# Properties predicted by machine learning

With ML-HSE06 + spin-orbit coupling, we obtain for the Al0.1875Ga0.8125As/In0.375Ga0.625P interface, (001) orientation, at the in-plane lattice constant of Si0.25Ge0.75 (remark: this method failed a lab check) an electron barrier from the first layer into the second of 0.09 eV.
With ML-DFT-r2SCAN, we obtain for the (010) surface of Ca2Pd2Al [C2/c] a work function of 3.24 eV.